Estimates for ideal, clean interfaces

HfB₂(0001) (P6/mmm) on top of Y₂MoO₆(110) (C2/c) by estimated r2SCAN+rVV10 (remark: this method failed a lab check: work of separation) => work of separation 2.9 J/m²
TaN-terminated Ta₂N(101̄1)–Al(001) interface by estimated r2SCAN+rVV10 (remark: this method has passed no lab check, and failed one on pairs that react) => work of separation 2.45 J/m²
Nb(110) (Im3̄m) on top of Ti₂InN(0001) (P6₃/mmc) by estimated r2SCAN+rVV10 => work of separation 4.79 J/m²
AuSn₄(110) (Ccce) on top of La(0001) (P6₃/mmc) by estimated r2SCAN+rVV10 => work of separation 2.68 J/m²
Ti₈Se₃(201̄) (C2/m) on top of Cu(100) (Fm3̄m) by estimated r2SCAN+rVV10 => work of separation 3.53 J/m²
Mo₂GaC(0001) (P6₃/mmc) on top of AlGaN₂(010) (Pmc2₁) [wurtzite (10-10)] by estimated r2SCAN+rVV10 (remark: this method failed a lab check: work of separation) => work of separation 3.82 J/m²
La(0001) (P6₃/mmc) on top of PrHg(110) (Pm3̄m) by estimated r2SCAN+rVV10 => work of separation 1.76 J/m²
ZrRu(110) (Pm3̄m) on top of ZnO(112̄0) (P6₃mc) by estimated r2SCAN+rVV10 (remark: this method failed a lab check: work of separation) => work of separation 2.83 J/m²
AlTi₄N₃(0001) (P6₃/mmc) on top of RbO(011) (Immm) by estimated r2SCAN+rVV10 (remark: this method failed a lab check: work of separation) => work of separation 0.62 J/m²
ThNi₂(101̄1) (P6/mmm) on top of Nb₅Si₃(100) (I4/mcm) by estimated r2SCAN+rVV10 => work of separation 3.48 J/m²
ThP(100) (Fm3̄m) on top of Ti₃AlC₂(0001) (P6₃/mmc) by estimated r2SCAN+rVV10 => work of separation 2.7 J/m²
Fm-3m ZrC(100) on Ibam Ba2ZnAs2(010) by estimated r2SCAN+rVV10 (remark: this method failed a lab check: work of separation) => work of separation 0.7 J/m²
WC(101̄1) (P6̄m2) on top of Bi₂Te₃(0001) (R3̄m) by estimated r2SCAN+rVV10 (remark: this method failed a lab check: work of separation) => work of separation 1.58 J/m²
NbB(111) (Cmcm) on top of SrGeO₃(111̄) (C2/c) by estimated r2SCAN+rVV10 (remark: this method failed a lab check: work of separation) => work of separation 1.44 J/m²
W(100) (Pm3̄n) on top of YH₂(110) (Fm3̄m) by estimated r2SCAN+rVV10 => work of separation 2.89 J/m²
Fd-3m HfMo2(110) on Fm-3m K2Se(110) by estimated r2SCAN+rVV10 (remark: this method failed a lab check: work of separation) => work of separation 1.38 J/m²
Sr₂Nb₅O₉(001) (P4/mmm) on top of Mg₃Sb₂(0001) (P3̄m1) by estimated r2SCAN+rVV10 (remark: this method failed a lab check: work of separation) => work of separation 1.34 J/m²
I4/mmm TiGa3(101) on R-3m LiPb(11-20) by estimated r2SCAN+rVV10 => work of separation 1.45 J/m²
NiS(022̄1) (R3m) on top of KMgH₃(110) (Pm3̄m) by estimated r2SCAN+rVV10 (remark: this method failed a lab check: work of separation) => work of separation 1.2 J/m²
Fm-3m Pt(111) on Fm-3m NaI(100) by estimated r2SCAN+rVV10 (remark: this method failed a lab check: work of separation) => work of separation 0.76 J/m²
NiAl(110) on YAlO3(010) (orthorhombic perovskite structure) by estimated r2SCAN+rVV10 (remark: this method failed a lab check: a work of adhesion's change between two substrates) => work of separation 2.04 J/m²
TaMoN(001) (P4/nmm) on top of Ag₂GeS₃(010) (Cmc2₁) by estimated r2SCAN+rVV10 (remark: this method failed a lab check: work of separation) => work of separation 1.59 J/m²
Sr₄As₂O(001) (I4/mmm) on top of Tl₂PtCl₆(111) (Fm3̄m) by estimated r2SCAN+rVV10 => work of separation 0.81 J/m²
AlInAs₂(100) (P4̄m2) [zincblende (110)] on top of MgH₂(101) (P4₂/mnm) by estimated r2SCAN+rVV10 => work of separation 0.96 J/m²